Machine-learning estimates, not calculations

4H-SiC (P63mc), In in place of one Si atom next to Sb at a C site by ML-HSE06 (remark: shallow levels aren't counted) -> +2/+1 level relative to the VBM 0.14 eV
α-Al2O3, As_Al-V_O complex by ML-predicted HSE06 -> energy lowering upon pairing, As_Al(0) + v_O(+1) → As_Al–v_O(+1) 1.97 eV
HfO2 (Pca21), Lu substituting for Hf immediately neighbouring Al on the Hf sublattice by estimated HSE06 -> energy gain upon Al_Hf(-1) + Lu_Hf(-1) → Al_Hf–Lu_Hf(-2) -0.04 eV